Values estimated by a neural network

crystal & symmetry & method & remark & result \\
\hline
molybdenum triselenide & P2$_1$/m, #11 & ML-r²SCAN+U & - & formation energy per atom -0.43 eV per atom \\
TaRh$_3$ contact on GaN(0001) & - & ML-r²SCAN with HSE06 band edges & this method failed a lab check & electron injection barrier 1.61 eV \\